Rough figures, taken from calculations and perturbed at random

Substitutional S on the C site immediately neighbouring substitutional B on the C site in 4H-SiC was studied in approximate HSE06, where its energy released by the reaction B_C(-1) + S_C(+1) → B_C–S_C(0) equals 0.37 eV.
Within approximate HSE06, the La_Hf-W_Hf pair in m-HfO2 is found to have a +1/0 ionization level above the VBM of 2.99 eV.
A complex of a C atom occupying a Si site and a C atom occupying a Si site in diamond cubic Si (space group Fd-3m) was studied in approximate HSE06, where its binding energy (positive if they attract) (C_Si(0) + C_Si(0) + 2 e⁻ → C_Si–C_Si(-2)) equals -0.4 eV.
One Y atom in place of a host Hf atom and the La_Zr substitutional defect side by side in HfZrO4 (space group Pc) (an ordered alloy) was studied in approximate HSE06 (remark: the host may rearrange around La_Zr–Y_Hf(+1)), where its thermodynamic +1/0 level above the valence band equals 0.91 eV.
Ga on As's site next to Si on As's site in zinc-blende GaAs (space group F-43m) was studied in approximate HSE06, where its stabilization energy of the pair in Ga_As(+1) + Si_As(-1) + h⁺ → Ga_As–Si_As(+1) equals 0.26 eV.
Sn_i, q = +4 in LaAlO3 (space group R-3c) (rhombohedral) was studied in approximate HSE06 (remark: In r2SCAN a form with the displaced host atom further from the guest, or the host further rearranged, lies up to 0.5 eV below the lowest compact form), where its rate-limiting migration barrier (in all three dimensions) equals 2.95 eV.
Within approximate HSE06, interstitial chromium diffusion in WS2 (space group P63/mmc) (bulk 2H, charge +1, unpaired electrons: 5) is found to have a long-range migration barrier (within the (0 0 1) plane) of 0.25 eV.
Within approximate HSE06, a complex of Sn in place of one In atom and a V_Ga vacancy in crystalline InGaZnO4, with Ga and Zn ordered in rows (remark: the host may rearrange around Sn_In–v_Ga(+1); the host may rearrange around v_Ga(0); v_Ga can rearrange into a lower defect) is found to have a binding energy of the pair in charge state +1 of -0.35 eV.
Within approximate r2SCAN, interstitial sulfur diffusion in AlAs (space group F-43m) (zinc-blende, charge 0) is found to have a diffusion barrier (in all three dimensions) of 0.77 eV.
Within approximate HSE06, O on N's site next to a vacancy of N in wurtzite AlN is found to have a ε(-1/-2) above the valence band maximum of 5.97 eV.
Within approximate HSE06, magnesium at a boron site beside boron replacing a nitrogen atom in h-BN (space group P63/mmc) (remark: B_N–Mg_B(+3) may not be converged; B_N(+1) may not be converged) is found to have a binding energy (positive if they attract) (B_N(+1) + Mg_B(+1) + h⁺ → B_N–Mg_B(+3)) of 7.59 eV.
Within approximate HSE06, a complex of one C atom in place of a host N atom and a single F interstitial at nearest-neighbour separation in wurtzite GaN (remark: C_N–F_i can rearrange into a lower defect; F_i can rearrange into a lower defect) is found to have a binding energy (positive if they attract) (C_N(-1) + F_i(-1) → C_N–F_i(-2)) of -0.3 eV.
A complex of substitutional carbon on the oxygen sublattice and niobium on the zirconium site in monoclinic ZrO2 (space group P21/c) was studied in approximate HSE06, where its -1/-2 transition level relative to the CBM (downward) equals 0.82 eV.
B on Si's site in hafnon, HfSiO4 was studied in approximate HSE06, where its ε(+1/0) measured down from the conduction band edge equals 7.04 eV.
Within approximate r2SCAN, interstitially diffusing Sb [+5] in In2O3 (bixbyite) (remark: In r2SCAN a form with the displaced host atom further from the guest, or the host further rearranged, lies up to 1.4 eV below the lowest compact form) is found to have a diffusion barrier (in all three dimensions) of 1.78 eV.
The N_O-Si_Al complex in α-Al2O3 was studied in approximate HSE06, where its defect-pair binding energy for N_O(0) + Si_Al(+1) → N_O–Si_Al(+1) equals 0.19 eV.
Within approximate HSE06, a nearest-neighbor pair of a F atom at an interstitial site and Ga on the Si site in SiGe, ordered as zinc blende (the real alloy is random) (remark: Ga_Si–F_i can rearrange into a lower defect; F_i can rearrange into a lower defect) is found to have a binding energy (positive if they attract) (Ga_Si(-1) + F_i(-1) → Ga_Si–F_i(-2)) of 0.13 eV.
Within approximate HSE06, Li on Zn's site next to interstitial H in zinc-blende ZnSe is found to have an association energy for Li_Zn(-1) + H_i(-1) → Li_Zn–H_i(-2) of -0.52 eV.
A vacancy of Ca next to interstitial F in cubic CaF2 was studied in approximate HSE06 (remark: the host may rearrange around v_Ca–F_i(+1); the host may rearrange around v_Ca(+1); a lower state of v_Ca(+1) may be missing), where its energy gain upon v_Ca(+1) + F_i(0) → v_Ca–F_i(+1) equals 0.84 eV.
The +1 state of mobile interstitial Cl in MoS2 (bulk 2H) was studied in approximate r2SCAN, where its migration barrier (within the (0 0 1) plane) equals 0.22 eV.
The Hf_Si-Mg_Si complex in α-quartz SiO2 was studied in approximate HSE06 (remark: the host may rearrange around Hf_Si–Mg_Si(0); the host may rearrange around Mg_Si(0)), where its stabilization energy of the pair in Hf_Si(0) + Mg_Si(0) → Hf_Si–Mg_Si(0) equals 2.03 eV.
A complex of a vacancy left by a missing O atom and Zn at a site normally held by Sn at nearest-neighbour separation in rutile SnO2 was studied in approximate HSE06, where its pair binding energy at total charge +1 equals 2.01 eV.
Substitutional S on the O site adjacent to the Zr_Ga substitutional defect in β-Ga2O3 (space group C2/m) was studied in approximate HSE06 (remark: S_O–Zr_Ga(+5) may not be converged; the host may rearrange around S_O–Zr_Ga(+5); S_O(+4) may not be converged; the host may rearrange around S_O(+4)), where its binding energy at E_F = the host's own trapped hole's level equals -1.72 eV.
Within approximate HSE06, the B_Be-H_i pair in wurtzite BeO is found to have a binding energy (Fermi level at the valence band's top) of -0.52 eV.